Estimates, from a fitted model

Columns: ML-estimated average volume per atom [Å³]; ML-estimated bulk modulus [GPa]; ML-estimated Debye temperature θ_D [K]
Sn2Te3O11 | 14.3, 41, 270
Cr2H19O14 | 8.5, 25, 410
KMgBr3 | 29, 21, 190
TiSiSe4 | 23, 31, 220
Sr3Ca5Dy6Cr4O23 | 12.9, 150, 480
Ba5Ca4La8O21 | 17.2, 100, 360
BaSbPd | 29, 56, 200
Nd5Si3N9 | 13.8, 140, 440
Sr3MnH12S2O17 | 10.3, 43, 360
Nd3SiNi18Ge18 | 14.2, 140, 390
BaZr3N | 22, 90, 280
Sr3Te4P4 | 29, 38, 210
aeschynite-type YFeWO6 | 12.0, 150, 450
ZrVH9C3OF4 | 9.8, 21, 330
LiH7P2SnO11 | 9.8, 37, 420
BaNb2Bi2O9 | 14.0, 90, 350